# Approximate values from a learned model for materials that may not exist

Calculations on triclinic BaBeAl$_{4}$Si$_{2}$O$_{12}$ (P$\bar{1}$) with ML-r2SCAN yield a mean electron effective mass of 0.47 electron masses.
With ML-r²SCAN+rVV10 with HSE06 band edges, we obtain for the Y$_{2}$GeO$_{5}$ (20$\bar{1}$) (C2/c)/Cu$_{2}$O (111) (Pn$\bar{3}$m) interface, fit 3 a valence offset (film less substrate) of -2.71 eV.
Calculations on a neutral Mn vacancy defect in orthorhombic BeMn$_{2}$F$_{6}$ (Pnma) (at the Mn-rich extreme) with ML-r²SCAN+U yield a formation energy of 5.72 eV.
Calculations on Im-3m Ta(110) on R-3m RbTmS2(0001) with ML-r²SCAN+rVV10 (remark: this method failed a lab check) yield a work of separation of 0.31 J/m².
With ML-r²SCAN+rVV10, we obtain for ZnFeS2 (P-4m2) a mean electron effective mass of 3.3 electron masses.
With ML-r²SCAN+rVV10, we obtain for CdPbCl3F (C2/m) (remark: without LO-TO splitting) a highest zone-center phonon frequency of 332 cm⁻¹.
Calculations on monoclinic Au$_{12}$Cu$_{8}$Be (C2/m) with ML-r2SCAN yield a formation energy of -0.05 eV per atom.
Calculations on Si on B's site in KBH4 (P42/nmc) with ML-r²SCAN with HSE06 band edges (remark: further charges may be stable) yield a transition level above valence band (+1/0) of 5.20 eV.
With ML-r2SCAN, we obtain for a neutral Ag vacancy in Ca6La2Al3InAg8 (Cmmm) (Ag-rich) a formation energy of 0.83 eV.
With ML-LDA, we obtain for the (310) face of tetragonal TiSn$_{2}$Si (I4/mmm) a work function of 4.38 eV.
Calculations on amorphous zirconium-titanium alloy (65 at.% Zr and 35 at.% Ti) with ML-r2SCAN (remark: a learned potential made the glass) yield a density of 5.96 g/cm³.
With ML-r²SCAN+rVV10, we obtain for a-Te-Ge-Sn-Zn-O (cation ratio Te:Ge:Sn:Zn = 32:29:26:13) (remark: a learned potential made the glass) a density of 5.37 g/cm³.
With ML-HSE06, we obtain for triclinic Sr$_{6}$Cd$_{4}$Fe$_{5}$Si$_{10}$O$_{35}$ (P$\bar{1}$) an electronic permittivity of 3.12.
Calculations on the junction between β-Al$_{0.25}$In$_{0.25}$Ga$_{1.5}$O$_{3}$ and β-(Al$_{0.375}$Ga$_{0.625}$)$_{2}$O$_{3}$ on a (001) β-Al$_{0.75}$In$_{0.25}$GaO$_{3}$ substrate with an ML model of a dielectric-dependent hybrid + SOC (remark: this method failed a lab check) yield a hole barrier from the first layer into the second of 0.06 eV.
Calculations on monoclinic C$_{12}$H$_{8}$N$_{2}$O$_{4}$S$_{2}$ (C2/c) with ML-DD-r²SCANH with spin-orbit coupling yield a predicted band gap of 4.07 eV.
With ML-r²SCAN+rVV10, we obtain for the (211) surface of InGa3Sb4 (I-42m) a surface energy of 0.71 J/m².
With ML-r2SCAN, we obtain for hexagonal Hf$_{3}$AuC$_{2}$ (P6$_{3}$/mmc) a shear modulus of 85 GPa.
Calculations on amorphous titanium-tungsten-aluminum-iron alloy (36 at.% Ti, 30 at.% W, 20 at.% Al and 14 at.% Fe) with ML-r2SCAN (remark: a learned potential made the glass; the modulus is about 15% above a fully relaxed glass's) yield a Young's modulus of 136 GPa.
Calculations on Al (111) on PbWO$_{4}$ (101) with ML-r²SCAN+rVV10 with HSE06 band edges yield an electron barrier of 1.34 eV.
Calculations on tetragonal Ag$_{2}$CdTiTe$_{4}$ (I$\bar{4}$2m) with ML-r2SCAN yield a hole mass of 0.73 m_e.
Calculations on cubic AlCa$_{4}$Se$_{8}$ (F$\bar{4}$3m) with ML-r2SCAN yield a bulk modulus of 36.4 GPa.
With ML-r2SCAN, we obtain for Pt$_{3}$Pb on top of CdZnTe$_{2}$ (001) an interface energy of 0.23 J/m².
Calculations on CaGa3O6 (R3) with ML-r²SCAN+U and HSE06 yield a static dielectric constant of 15.2.
With ML-r²SCAN+rVV10, we obtain for the (001) face of triclinic Li$_{5}$H$_{5}$CoN$_{5}$O$_{3}$ (P$\bar{1}$) (from the bulk band edges) an ionization potential of 4.52 eV.